Surrogate-model predictions

Calculations on cubic HfN(100) on tetragonal MnPd(001) with estimated r2SCAN+rVV10 yield an ideal work of separation of 2.65 J/m2.
With estimated r2SCAN+rVV10, we obtain for hexagonal Ti2GaN(0001) on orthorhombic Nb2C(201) an ideal work of separation of 4.52 J/m2.
Calculations on cubic LaRh2(110) on orthorhombic GdGaO3(100) with estimated r2SCAN+rVV10 (remark: this method failed a lab check: work of separation) yield an ideal work of separation of 2.17 J/m2.
Calculations on cubic YbHg(100) on tetragonal Ca3BN3(110) with estimated r2SCAN+rVV10 (remark: this method failed a lab check: work of separation) yield an ideal work of separation of 1.21 J/m2.
With estimated r2SCAN+rVV10, we obtain for orthorhombic Ca2SnO4(010) on cubic K2PdCl6(111) an ideal work of separation of 0.83 J/m2.
With estimated r2SCAN+rVV10, we obtain for cubic Ni(111) on orthorhombic Nb2C(100) an ideal work of separation of 3.59 J/m2.
Calculations on Fm-3m Ac(110) on Pm-3m ScAl3(100) with estimated r2SCAN+rVV10 yield an ideal work of separation of 1.86 J/m2.
Calculations on tetragonal Ti5Te4(110) on trigonal SrMg2N2(0001) with estimated r2SCAN+rVV10 (remark: this method failed a lab check: work of separation) yield an ideal work of separation of 0.78 J/m2.
Calculations on hexagonal Tc(10-11) on cubic CuAu3(111) with estimated r2SCAN+rVV10 yield an ideal work of separation of 3.98 J/m2.
With estimated r2SCAN+rVV10, we obtain for hexagonal YCo5(10-10) on hexagonal MoC(10-10) an ideal work of separation of 4.46 J/m2.
Calculations on cubic YRh2(100) on orthorhombic Ge2ON2(110) with estimated r2SCAN+rVV10 (remark: this method failed a lab check: work of separation) yield an ideal work of separation of 3.81 J/m2.
With estimated r2SCAN+rVV10, we obtain for I4/mmm In(110) on P63/mmc Hf(10-10) an ideal work of separation of 2.55 J/m2.